Surrogate-model predictions

polar orthorhombic hafnia (Pca2_1, no. 29), complex of an O-site vacancy and an interstitial vanadium atom; ML-predicted HSE06 hybrid DFT (remark: shallow levels aren't counted); transition level ε(0/1−) measured down from the CBM 1.33 eV
m-zirconium dioxide, complex of Cl incorporated on the O sublattice and W incorporated on the Zr sublattice; estimated HSE06 hybrid DFT (remark: shallow levels aren't counted); transition level ε(0/1−) measured down from the CBM 0.47 eV
MgO (Fm-3m), As on Mg's site next to C on Mg's site; surrogate HSE06 hybrid DFT (remark: shallow levels aren't counted); transition level ε(2−/3−) measured down from the CBM 0.74 eV
h-BN (P63/mmc), C on B's site next to Si on B's site; ML-predicted HSE06 hybrid DFT (remark: shallow levels aren't counted); transition level ε(0/1−) measured down from the CBM 0.76 eV
cubic gallium phosphide, complex of an interstitial Cr atom and an interstitial vanadium atom; ML-estimated HSE06 hybrid DFT (remark: shallow levels aren't counted); transition level ε(1+/0) measured down from the CBM 0.59 eV
diamond-cubic Ge (Fd-3m), P on Ge's site next to Pt on Ge's site; estimated HSE06 hybrid DFT (remark: shallow levels aren't counted); transition level ε(1+/0) measured down from the CBM 0.5 eV
wurtzite AlN (P63mc), C on Al's site next to Ga on Al's site; surrogate HSE06 hybrid DFT (remark: shallow levels aren't counted); transition level ε(1−/3−) measured down from the CBM 0.6 eV
diamond cubic Si (Fd-3m), Au on Si's site next to Pd on Si's site; ML-predicted HSE06 hybrid DFT (remark: shallow levels aren't counted); transition level ε(1+/0) measured down from the CBM 0.81 eV